{"compound": "hexagonal Ti2RaBaSi6O18", "space_group": "P-6c2, hexagonal", "method": "ML-DFT (r2SCAN)", "minimum lattice thermal conductivity [W/(m K)]": 1.46}
{"compound": "tetragonal In8PtLa2", "space_group": "P4/mmm, tetragonal", "method": "ML-DFT (r2SCAN)", "reflectance (550 nm) [%]": 67.2}
{"compound": "triclinic CuEr2Si4O12", "space_group": "P-1, triclinic", "method": "ML-DFT (r2SCAN)", "universal anisotropy index": 1.16}
{"compound": "BaSr2VSn2O9", "space_group": "P-3m1", "method": "ML-r2SCAN+U and HSE06", "highest polar longitudinal frequency [cm-1]": 779}
{"compound": "monoclinic PuK2O2Cl4", "space_group": "C2/m, monoclinic", "method": "ML-r2SCAN+U shifted to the HSE06 gap", "Abbe number": 18.9}
{"compound": "orthorhombic CuYCaSe2S", "space_group": "Cmcm, orthorhombic", "method": "ML-DFT (r2SCAN)", "mean sound speed [km/s]": 2.75}
{"compound": "a-SiBNH (atomic ratio Si:B:N:H = 34:28:29:9, 2.351 g/cm3)", "method": "ML-r2SCAN+rVV10", "remark": "a learned potential made the glass; the potential biases the coordination", "mean coordination": 3.6}
{"compound": "TaAlCr2Se6", "space_group": "R3", "method": "ML-DFT (r2SCAN)", "isochoric specific heat at 298 K [J/(g K)]": 0.297}
{"compound": "K (110) bonded to Re-ended ReB2 (0001)", "method": "ML-r2SCAN+rVV10", "spacing [Å]": 3.17}
{"compound": "monoclinic CdY2Se4", "space_group": "P21/m, monoclinic", "system": "(001)-oriented surface", "method": "ML-r2SCAN+rVV10", "filled surface states above valence top [eV]": 0.142}
{"compound": "orthorhombic Ti2InSc2", "space_group": "Cmmm, orthorhombic", "method": "ML-DFT (r2SCAN)", "interband ε2 (3 eV)": 13.2}
{"compound": "orthorhombic Y7ScMnSi8Ni7", "space_group": "Pnma, orthorhombic", "method": "ML-r2SCAN+rVV10", "size of the spin polarisation at Fermi level [%]": 1.0}